Machine-learning estimates for known or invented materials (not calculations):

ML-r2SCAN+U run on SrW2Po6 (C2/m) (remark: without LO-TO splitting) finished: highest optical phonon frequency at Γ = 196 cm^-1
ML-r2SCAN run on LiCaCdAgSb2 (Pban) (remark: without LO-TO splitting) finished: highest optical phonon frequency at Γ = 289 cm^-1
ML-r2SCAN run on BaAgAuF6 (C2) (remark: without LO-TO splitting) finished: highest optical phonon frequency at Γ = 504 cm^-1
ML-r2SCAN run on LuPdBi (F-43m) (remark: without LO-TO splitting) finished: highest optical phonon frequency at Γ = 139 cm^-1
ML-r2SCAN run on Tl2PdF4 (C2/m) (remark: without LO-TO splitting) finished: highest optical phonon frequency at Γ = 496 cm^-1
ML-r2SCAN run on C3H9Cl3GaOP (Cc) (remark: without LO-TO splitting) finished: highest optical phonon frequency at Γ = 3232 cm^-1
ML-r2SCAN run on Y8Al7CrO24 (P-1) (remark: without LO-TO splitting) finished: highest optical phonon frequency at Γ = 750 cm^-1
ML-r2SCAN+rVV10 run on C10H11CrNO2 (P2_1/m) (remark: without LO-TO splitting) finished: highest optical phonon frequency at Γ = 3166 cm^-1